# Predictions of a model fitted to DFT for materials that may not exist (not first-principles results)

ML-DFT-r2SCAN run on Ta2Nb10RuCo3 (Pmmm) finished: unscreened plasma frequency = 2.9 eV
ML-DFT-r2SCAN run on Ti3Ir2Zn (P-3m1) finished: unscreened plasma frequency = 2.9 eV
ML-DFT-r2SCAN run on AsPd6La (P4/mmm) finished: unscreened plasma frequency = 3.1 eV
ML-DFT-r2SCAN run on YbCu7Sb2As (Cm) finished: unscreened plasma frequency = 3.3 eV
ML-DFT-r2SCAN run on Mn3Cr5Co6PdAu (Pm) finished: unscreened plasma frequency = 2.5 eV
ML-DFT-r2SCAN run on HfMo7N12 (Cm) finished: plasma energy ħω_p (r2SCAN) = 1.4 eV
ML-DFT-r2SCAN run on Ca2LuMgSi7Ir4 (P21) finished: unscreened plasma frequency = 2.9 eV
ML-r²SCAN+rVV10, from the Fermi surface run on Sr2AlTeO6 (Pm-3n) finished: mean free-carrier plasma frequency ωpl = 3.1 eV
ML-DFT-r2SCAN run on ScRu2IrN (P4/mmm) finished: unscreened plasma frequency = 4.9 eV
ML-DFT-r2SCAN run on HfTiVTcNiN3 (P3m1) finished: unscreened plasma frequency = 2.8 eV
ML-DFT-r2SCAN run on SrCuTe2 (P21/c) finished: unscreened plasma frequency = 1.7 eV
ML-DFT-r2SCAN run on Sc10SnGeP8 (R3m) finished: unscreened plasma frequency = 2.8 eV
ML-DFT-r2SCAN run on BaAl2Ge (P3m1) finished: unscreened plasma frequency = 3.1 eV
ML-r²SCAN+rVV10 run on La2ZnNiS6 (Pmc21) finished: unscreened plasma frequency = 0.5 eV
ML-DFT-r2SCAN run on Sc3Al3CoCu2Pt12 (Amm2) finished: unscreened plasma frequency = 3.4 eV
ML-DFT-r2SCAN run on Sc13V3B2Ir3Ru15 (Pm) finished: unscreened plasma frequency = 3.6 eV
ML-DFT-r2SCAN run on ScAl3 (Pm-3m) finished: unscreened plasma frequency = 6.0 eV
ML-DFT-r2SCAN run on Mg2Ni3In (P63/mmc) finished: unscreened plasma frequency = 4.1 eV
ML-DFT-r2SCAN run on MnNi4Mg6 (Cm) finished: unscreened plasma frequency = 3.9 eV
ML-DFT-r2SCAN run on Ti6V2C7S (Amm2) finished: unscreened plasma frequency = 2.7 eV
ML-DFT-r2SCAN run on BaPd2Sn2 (P4/nmm) finished: unscreened plasma frequency = 4.4 eV
ML-DFT-r2SCAN run on HfZnIrCa (Pmmm) finished: unscreened plasma frequency = 4.5 eV
ML-DFT-r2SCAN run on TcMn2C (Pnma) finished: unscreened plasma frequency = 1.9 eV
ML-DFT-r2SCAN run on Y3Zn3Ga2 (Cmcm) finished: unscreened plasma frequency = 2.7 eV
ML-r²SCAN, from the Fermi surface run on Li3LaSc2Si3 (P63mc) finished: mean free-carrier plasma frequency ωpl = 0.9 eV
ML-DFT-r2SCAN run on PdCdGa2 (R3m) finished: unscreened plasma frequency = 6.9 eV
ML-DFT-r2SCAN run on ScMg2Pd9 (P4/mmm) finished: unscreened plasma frequency = 4.5 eV
ML-DFT-r2SCAN run on Sr7Mg32In26Pd12 (C2/m) finished: unscreened plasma frequency = 3.3 eV
ML-r²SCAN, from the Fermi surface run on Cu3NbPt2 (Fd-3m) finished: mean free-carrier plasma frequency ωpl = 2.8 eV
ML-DFT-r2SCAN run on Sc8InGa6Pd (P-3) finished: unscreened plasma frequency = 2.3 eV
ML-DFT-r2SCAN run on ZnZrTi3Te8 (R-3m) finished: unscreened plasma frequency = 1.6 eV
ML-DFT-r2SCAN run on Ba5Ce9YBiO3 (Pmm2) finished: unscreened plasma frequency = 1.4 eV